## PtSe$_{2}$ monolayer on a Cr(110) electrode
ML-r2SCAN+rVV10 with HSE06 band edges results
remark: this method failed a lab check
electron barrier: 1.24 eV

## Zr$_{0.75}$Bi$_{0.16}$In$_{0.09}$ metallic glass
ML-r2SCAN+rVV10 results
remark: a learned potential made the glass
formation energy: -0.17 eV/atom

## ScPtFe4 (F-43m), (110) surface
ML-r2SCAN results
surface energy: 2.12 J/m²

## RaZrZn3TeO9 (P42/mmc), temperature: 300
ML-r2SCAN results
mean lattice thermal conductivity with one isotope of each element at 300 K by the Boltzmann equation in r2SCAN: 3.22 W/(m K)

## a-In$_{0.58}$Ge$_{0.32}$Ga$_{0.1}$O$_{1.66}$
ML-r2SCAN+rVV10 results
remark: a learned potential made the glass
density: 5.97 g/cm³

## crystalline MoTiN2 on amorphous HfO2
ML-r2SCAN results
remark: a learned potential made the glass
unrelaxed work of separation: 1.99 J/m²

## Sn$_{2}$O (Cmcm)
ML-r2SCAN results
remark: without LO-TO splitting
highest zone-center phonon: 461 cm⁻¹

## C$_{18}$H$_{12}$N$_{2}$O$_{4}$Zn (P$\bar{1}$)
ML-r2SCAN+rVV10 results
electron effective mass: 7.6 electron masses

## Mg$_{5}$TeSe$_{3}$S (P1), tellurium interstitial migration, ion charge: 1, path: the easiest
ML-r2SCAN on a learned potential's paths results
migration barrier: 0.34 eV

## LaNiRhGa$_{2}$ (I4mm)
ML-r2SCAN results
plasma frequency: 4.40 eV

## amorphous SiO$_{2}$/HfO$_{2}$ interface modified by an oxide layer of 75 at.% Tm and 25 at.% Po on a cation basis
ML-r2SCAN results
remark: a learned potential made the glass; this method failed a lab check; the HfO2 is largely crystalline
threshold shift: -0.631 V

## amorphous Ni69W22N9
ML-r2SCAN results
remark: a learned potential made the glass
formation energy: 0.10 eV/atom

## film of CaSb$_{2}$O$_{6}$(10$\bar{1}$1) on CaSe(100)
ML-r2SCAN+rVV10 with HSE06 band edges results
valence offset (film less substrate): -2.94 eV

## a-Al46Co24Cu17Ni13
ML-r2SCAN results
remark: a learned potential made the glass
density: 6.04 g/cm³

## FeAlCO (01$\bar{1}$2) (R$\bar{3}$m)
ML-r2SCAN results
adsorption energy of CO by r2SCAN: -1.36 eV

## a-Ga$_{0.38}$Ti$_{0.26}$Al$_{0.21}$Ta$_{0.15}$O$_{1.78}$
ML-r2SCAN with HSE06's shift results
remark: a learned potential made the glass; this method failed a lab check
predicted Tauc gap: 4.42 eV